Machine-learning estimates, not calculations

We ran estimated HSE06 on Si incorporated on the Hf sublattice neighboring vanadium in an interstitial position in baddeleyite-type HfO₂ and found that its association energy (positive = bound) for (Si_Hf–vanadiumᵢ)•• from Si_Hf× + vanadiumᵢ•• is 1.26 eV.